At the ML-r2SCAN level, a neutral vacancy on the oxygen sublattice in RhPdOAl (P4mm, tetragonal) (O-rich) shows an unrelaxed formation energy E_f of 4.29 eV.